To the reader: each result here is what a machine-learned model estimates the named functional would give, not a calculation or measurement. Some random noise has been added.

For a pair of adjacent defects in Ge (Fd-3m) comprising Si at a site normally held by Ge and the Y-on-Ge substitution, the estimated HSE06 pair binding strength (energy by which the neutral pair lies below its separate neutral constituents) is 0.6 eV.
Estimated binding energy for a defect pair in germanium with a single Na interstitial next to an interstitial Zr atom (remark: all defects neutral) (estimated HSE06): 0.98 eV.
For a single SiS3V defect in Ge (Fd-3m), the total binding energy (neutral cluster relative to all its separate neutral parts, positive if bound) at the estimated HSE06 level of theory is about 6.3 eV.
In the case of the La_Si substitutional defect as a nearest neighbour of an extra Co atom between lattice sites in silicon, the pair binding energy (neutral charge states, negative if unbound) from estimated HSE06 is 2.19 eV.
For the N interstitial paired with a single Mn atom replacing Si at nearest-neighbour distance in SiGe (F-43m) (remark: all defects neutral), the estimated HSE06 pairwise binding energy is 2.1 eV.
Estimated HSE06 puts the defect-defect binding energy for a pair of adjacent defects in Si comprising the Nb-on-Si substitution and a single Ni interstitial (remark: all defects neutral) at about 1.1 eV.
Estimated HSE06 predicts the interstitial binding energy (relative to the existing neutral cluster and a distant neutral interstitial, positive if bound) for an extra Ni atom between lattice sites attached to a vacancy with one Al on neighbouring lattice sites in silicon to be about 2.99 eV.
When interstitial Co with one Zn atom in place of a host Si atom as its nearest neighbour in SiGe, ordered as zinc blende (the real alloy is random) is treated with estimated HSE06, the neutral-state binding energy is 1.98 eV.
Our estimated HSE06 estimate of the binding energy for the nearest-neighbour pair of a single Mg atom replacing Si and the Cd-on-Si substitution in SiGe (remark: all defects neutral) is 0.4 eV.
Going by estimated HSE06, the incremental binding energy (separate cluster and interstitial minus the combined complex, all neutral) for the complex formed when the Zn_i defect joins a vacant site bordered by three Zn in substitutional positions in germanium should be 3.2 eV.
